Surrogate-model predictions

{"compound": "orthorhombic BaPd(010) on top of orthorhombic HfSi2(010)", "method": "surrogate r²SCAN+rVV10", "interface separation energy [J/m²]": 1.6}
{"compound": "β′-TaRu(110) on top of tetragonal BiOCl(001)", "method": "surrogate r²SCAN+rVV10", "remark": "this method failed a lab check: work of separation", "interface separation energy [J/m²]": 0.84}
{"compound": "rhombohedral BaGeF6(11-20) on top of wurtz-stannite Cu2ZnSiS4(010)", "method": "surrogate r²SCAN+rVV10", "interface separation energy [J/m²]": 0.29}
{"compound": "cubic VN(100) on top of rock-salt LuN(100)", "method": "surrogate r²SCAN+rVV10", "remark": "this method failed a lab check: work of separation", "interface separation energy [J/m²]": 1.92}
{"compound": "hexagonal Ni3N(10-11) on top of cubic PbTiO3(100)", "method": "surrogate r²SCAN+rVV10", "remark": "this method failed a lab check: work of separation", "interface separation energy [J/m²]": 2.34}
{"compound": "AlB2-type ThNi2(10-11) on top of tetragonal ZrSiSe(001)", "method": "surrogate r²SCAN+rVV10", "interface separation energy [J/m²]": 1.35}
{"compound": "tetragonal V8N(110) on top of anti-ThCr2Si2-type Gd2BiO2(001)", "method": "surrogate r²SCAN+rVV10", "interface separation energy [J/m²]": 3.18}
{"compound": "rhombohedral InSe(0001) on top of rhombohedral UO2F2(0001)", "method": "surrogate r²SCAN+rVV10", "interface separation energy [J/m²]": 0.23}